| Formula | Symmetry | Case | Functional | Remark | Result |
|---|---|---|---|---|---|
| P6/mmm BaAg5(11-21) on P-3m1 Ta2C(0001) | - | - | ML-r2SCAN+rVV10 | this method failed a lab check | work of separation 2.82 J/m² |
| monolayer Bi2Te3 on TiN(100) | - | - | ML-r2SCAN+rVV10 | - | unrelaxed work of separation 0.65 J/m² |
| GeRh4S7 | P21/m | S vacancy defect (VS), in the growth that favours it most | ML-r2SCAN+rVV10 with HSE06 band edges | further charges may be stable | formation energy with Fermi level in mid gap 1.59 eV |
| Ge5Te6 | C2/m | (110) surface plane | ML-r²SCAN | - | work function 4.88 eV |
| TiSb2(110) [I4/mcm]/SiC(110) [F-43m] interface | - | - | ML-r2SCAN+rVV10 | this method failed a lab check | work of separation 2.37 J/m² |
| Pm-3m KMgF3(110) on R-3c Ba3W2O9(01-12) | - | - | ML-r2SCAN+rVV10 with HSE06 band edges | - | valence offset (film less substrate) -2.93 eV |
| molybdenum dinitride | P-6m2 | B replacing N (BN) | an ML model of the study of a defect (r2SCAN, against HSE06's band edges) | further charges may be stable | defect's formation energy in mid-gap, under the growth that favours it 2.31 eV |
| K4Mg3MnF12 | Im-3m | - | ML-r2SCAN+U and HSE06 | - | electronic permittivity 2.00 |
| silicon pyrophosphate | C2 | O vacancy defect (VO) | ML-r2SCAN with HSE06 band edges | further charges may be stable | transition level above valence band (+1/0) 2.49 eV |
| LaIr5 on AlP(001) | - | - | ML-r²SCAN | - | interface energy -0.45 J/m² |
| InMn2PN4 | I-42m | (110) surface plane | an ML model of the study of adsorption in HSE06 (starting from r2SCAN's structures) | - | adsorption energy of H by HSE06 -1.03 eV |
| Ba3I2Cl4 | P-6m2 | (10-10) surface plane, from the bulk band edges | ML-HSE | - | ionization energy 6.83 eV |